# Neural-network predictions for possibly hypothetical materials (not calculations)

ML-r²SCAN run on LaZn13 (Fm-3c), neutral lanthanum-site vacancy, La-rich finished: unrelaxed formation energy = 3.61 eV
ML-r²SCAN run on Sc2TeO6 (scandium tellurate) (P4_2/mnm), neutral oxygen-site vacancy, O-rich finished: unrelaxed formation energy = 4.65 eV